Estimated by a model fitted to DFT

Task: estimate the estimated r2SCAN+rVV10 result for a film of cubic TiC (100) on orthorhombic OsAs2 (101) (remark: this method failed a lab check: work of separation).
Answer: work of separation 2.86 J/m²

Q: What does estimated r2SCAN+rVV10 give for a film of orthorhombic GdAlO3 (001) on rhombohedral RbLuO2 (10-14)?
A: The work of separation is 1.08 J/m².

Q: What does estimated r2SCAN+rVV10 give for a film of tetragonal TaO2 (110) on cubic YSe (100)?
A: The work of separation is 1.41 J/m².

Task: estimate the estimated r2SCAN+rVV10 result for Fm-3m Rb2Se(111) on P63/mmc BaNiO3(10-10).
Answer: work of separation 0.7 J/m²

Q: What does estimated r2SCAN+rVV10 give for a film of cubic MgAl2O4 (110) on palmierite-type Ba3V2O8 (01-12)?
A: The work of separation is 1.48 J/m².

Task: estimate the estimated r2SCAN+rVV10 result for a film of orthorhombic V3B4 (001) on rhombohedral KTbS2 (0001) (remark: this method failed a lab check: work of separation).
Answer: work of separation 0.42 J/m²

Q: What does estimated r2SCAN+rVV10 give for a film of hexagonal Ti2InN (0001) on fluorite CaF2 (110) (remark: this method failed a lab check: work of separation)?
A: The work of separation is 0.82 J/m².

Task: estimate the estimated r2SCAN+rVV10 result for I4/mcm W2B(001) on P-3m1 Ce2N2Se(01-11) (remark: this method failed a lab check: work of separation).
Answer: work of separation 3.1 J/m²

Task: estimate the estimated r2SCAN+rVV10 result for P42/mnm ZnF2(100) on C2/c BiO2(111).
Answer: work of separation 1.14 J/m²

Task: estimate the estimated r2SCAN+rVV10 result for the HfGeO4 (001)/Cu (001) interface (remark: this method failed a lab check: a work of adhesion's change between two substrates).
Answer: work of separation 1.05 J/m²

Q: What does estimated r2SCAN+rVV10 give for a film of tetragonal CrO2 (110) on tetragonal V3B2 (100)?
A: The work of separation is 4.15 J/m².

Q: What does estimated r2SCAN+rVV10 give for Fm-3m Na2S(110) on P42/mnm SnO2(100)?
A: The work of separation is 1.06 J/m².